Estimates for ideal, clean interfaces

P63/mmc Hf(10-11) on Fm-3m NaCl(100) by ML-estimated r2SCAN+rVV10 (remark: this method failed a lab check: work of separation) -> work of separation 0.5 J/m²
PdGa(110) [P213]/ZrGe2(010) [Cmcm] by ML-estimated r2SCAN+rVV10 -> work of separation 2.6 J/m²
Ca(001) on B-ended VB2(0001) (aluminium diboride structure) by ML-estimated r2SCAN+rVV10 (remark: this method has passed no lab check, and failed one on pairs that react) -> work of separation 3 J/m²
Fm-3m Cu(100) on Fm-3m Li3Sb(100) by ML-estimated r2SCAN+rVV10 (remark: this method failed a lab check: work of separation) -> work of separation 1.6 J/m²